At the ML-DFT (r2SCAN) level, F₂Ge (P4₂/mcm) shows an n-type DOS effective mass of 1.30 m₀. At the ML-r²SCAN+U+rVV10 level, Cl₄CoKRb (P2₁/m) shows an n-type DOS effective mass of 17.1 m₀. At the ML-r²SCAN+U level, Y2MgRaO6 (P-3m1) shows an n-type DOS effective mass of 2.25 m₀. At the ML-r²SCAN+rVV10 level, Al₆Cd₄Te₁₃ (I4̄3m) shows an n-type DOS effective mass of 0.31 m₀. According to ML-r²SCAN+U, B₆Be₃La₂O₂₂Sc₂Si₂ (P1) has an n-type DOS effective mass of 22.3 m₀. At the ML-r²SCAN+rVV10 level, F₁₀HgO₂Te₂ (C2/c) shows an n-type DOS effective mass of 0.74 m₀. At the ML-DFT (r2SCAN) level, Ca₅N₆Si₂ (C2/m) shows an n-type DOS effective mass of 1.17 m₀. According to ML-r²SCAN+rVV10, CsBeCl3 (C2/m) has an n-type DOS effective mass of 0.42 m₀. At the ML-DFT (r2SCAN) level, Na2ScYF8 (I-4) shows an n-type DOS effective mass of 27 m₀. According to ML-DFT (r2SCAN), AgBiHg₂S₄ (P1̄) has an n-type DOS effective mass of 0.70 m₀. At the ML-DFT (r2SCAN) level, LiO₈S₂Sc (P2₁/c) shows an n-type DOS effective mass of 10.7 m₀. At the ML-DFT (r2SCAN) level, O₆PdSe₂Sr (C2/c) shows an n-type DOS effective mass of 9.2 m₀. According to ML-DFT (r2SCAN), AgIn₃P₂Se₂ (P4̄m2) has an n-type DOS effective mass of 0.067 m₀. According to ML-DFT (r2SCAN), Al₂CaF₁₄Sr₂Zn (C2/c) has an n-type DOS effective mass of 0.57 m₀. At the ML-r²SCAN+rVV10 level, Cs3Ag3As2 (R-3m) shows an n-type DOS effective mass of 0.58 m₀. At the ML-DFT (r2SCAN) level, Ho9Mn3Al2ZnS22 (Cmc21) shows an n-type DOS effective mass of 5.0 m₀.